Surrogate-model predictions

θ-Al2O3, substitutional Re on the Al sublattice diffusing with a Al vacancy with charge -1 by ML-r2SCAN -> migration enthalpy 3.18 eV
diamond, Bi_C–V_C pair in charge state 0 by ML-estimated r2SCAN -> diffusion barrier 10.29 eV
SiC, P(i)(+1), 4H by surrogate r2SCAN -> migration energy 1.73 eV
wurtzite ZnO, Be on Zn's site next to In on Zn's site by estimated HSE06 -> association energy for Be_Zn(0) + In_Zn(+1) → Be_Zn–In_Zn(+1) 0.09 eV
zinc-blende ZnSe (space group F-43m), nearest-neighbour pair of Ta substituting for Zn and a single Mg atom replacing Zn by ML-predicted HSE06 (remark: shallow levels aren't counted) -> +1/0 thermodynamic level (from VBM) 2.25 eV
Ga2O3, Pd on interstitial sites, q = 0, β-phase by estimated HSE06 -> activation energy for migration 0.39 eV
rhombohedral LaAlO3, complex of the Mo-on-La substitution and one Ge atom in place of a host Al atom at nearest-neighbour separation by surrogate HSE06 -> pair binding energy at total charge +1 0.05 eV
CaF2 (space group Fm-3m), Ca-site Sn with an adjacent Ca vacancy in charge state -2, fluorite-type by ML-HSE06 -> migration barrier 1.96 eV
zircon, ZrSiO4, Na substituting for Si next to a single Hf atom replacing Si by ML-HSE06 -> neutral-state association energy 0.37 eV
wurtzite GaN, As on N's site next to interstitial Fe by ML-HSE06 -> binding energy for E_F pinned at the conduction band's bottom 0.25 eV
α-quartz SiO2, C_i-Cu_i complex by ML-predicted HSE06 (remark: shallow levels aren't counted) -> +2/+1 transition level relative to the CBM (downward) 5.88 eV
Cu (space group Fm-3m), vanadium migration by the vacancy mechanism, fcc, on Cu's site, paired with a vacancy of Cu by surrogate r²SCAN -> migration barrier 0.77 eV
sphalerite-type CdTe, Cl_i-Co_i pair by ML-estimated HSE06 (remark: shallow levels aren't counted) -> (+1/0) level measured from the valence band maximum 0.47 eV
HfO2 (space group Pca21), Sn on the Hf sublattice directly beside substitutional In on the Hf site by ML-predicted HSE06 (remark: shallow levels aren't counted) -> -1/-3 level relative to the VBM 4.77 eV
zinc-blende ZnS (space group F-43m), Sc_Zn-Si_Zn complex by ML-HSE06 -> complex binding energy for total charge 0 0.46 eV
CuAu-I ordered InGaAs2, nearest-neighbor pair of Fe replacing an In atom and a Fe atom occupying a Ga site, an ordered alloy by surrogate HSE06 -> energy lowering upon pairing, Fe_Ga(0) + Fe_In(0) → Fe_Ga–Fe_In(0) 0.28 eV
ZnTe, +1 state of La interstitial, zinc-blende by estimated r2SCAN -> diffusion barrier 1.13 eV
bulk hexagonal BN, interstitial Li directly beside a single Sr atom replacing B by ML-predicted HSE06 -> E_B (neutral) 5.54 eV
β-Si3N4, Y_Si-C_i pair by surrogate HSE06 -> association energy for Y_Si(-1) + C_i(0) → Y_Si–C_i(-1) 0.73 eV
cubic In2O3, sulfur on the oxygen site paired with a V_In vacancy by ML-predicted HSE06 (remark: shallow levels aren't counted) -> transition level above valence band (+1/-1) 2.4 eV
MgO (space group Fm-3m), Ge on Mg's site next to N on O's site by ML-estimated HSE06 -> binding energy (positive if they attract) (Ge_Mg(+2) + N_O(-1) → Ge_Mg–N_O(+1)) 2.36 eV
2H-WS2 (space group P63/mmc), Mo_W-Y_W pair by ML-estimated HSE06 (remark: shallow levels aren't counted) -> transition level above valence band (0/-1) 0.24 eV
germanium, N occupying one Ge site with one Te atom in place of a host Ge atom as its nearest neighbour by ML-HSE06 -> binding energy (attraction positive) for N_Ge(-1) + Te_Ge(+2) → N_Ge–Te_Ge(+1) 1.77 eV
GeO2, Sb interstitial [+1], rutile by estimated r2SCAN -> migration barrier 1.01 eV
anatase TiO2, Al on Ti's site next to Cu on Ti's site by ML-predicted HSE06 (remark: shallow levels aren't counted) -> transition level above valence band (-1/-2) 1.22 eV
HfSiO4 (space group I41/amd), Cl_i defect directly beside B on the Si sublattice by ML-predicted HSE06 -> binding energy (positive if they attract) (between neutral defects) 3.92 eV
TaC (space group Fm-3m), K migration by the vacancy mechanism, rock-salt, on C's site, paired with a vacancy of C by ML-r2SCAN -> migration enthalpy 4.02 eV
wurtzite AlN (space group P63mc), nearest-neighbor pair of In in place of one Al atom and substitutional Hf on the Al sublattice by ML-HSE06 (remark: shallow levels aren't counted) -> transition level above valence band (+1/0) 4.78 eV
cubic Y2O3 (space group Ia-3), nearest-neighbour configuration of Zr substituting for Y and a single C atom replacing Y by surrogate HSE06 (remark: shallow levels aren't counted) -> transition level below conduction band (0/-2) 1.25 eV
Y3Al5O12, W_i in charge state +1, garnet by ML-r2SCAN -> migration enthalpy 1.24 eV
ZB GaAs, Ga on As's site next to P on As's site by ML-HSE06 -> stabilization energy of the pair in Ga_As(-2) + P_As(0) → Ga_As–P_As(-2) 0.07 eV
bulk 2H-MoS2, He_int with charge +2 by surrogate HSE06 -> migration barrier 0.92 eV